| crystal | symmetry | method | remark | ω_max(Γ) [cm-1] |
|---|---|---|---|---|
| intermetallic ZrPd3 | Pm-3m, #221 | ML-r2SCAN meta-GGA | without LO-TO splitting | 192 |
| Na9Fe4VMo5O28 | R3m, #160 | ML-r²SCAN+U | without LO-TO splitting | 970 |
| cesium molybdate (Cs2MoO4) | C2, #5 | ML-r2SCAN meta-GGA | without LO-TO splitting | 899 |
| CuGa3N2Sb2 | C2/m, #12 | ML-r²SCAN+rVV10 | without LO-TO splitting | 647 |
| langbeinite-type K2Ni2(SO4)3 | - | ML-HSE06 hybrid DFT | without LO-TO splitting | 1280 |
| Cs3Lu3BeZn2F18 | P21/m | ML-HSE06 hybrid DFT | without LO-TO splitting | 756 |
| tetracalcium phosphate (Ca4O(PO4)2) | - | ML-r2SCAN meta-GGA | without LO-TO splitting | 1125 |
| Cs4CrSe4 (cesium chromium selenide) | P4_2/nmc, #137 | ML-r²SCAN+rVV10 | without LO-TO splitting | 311 |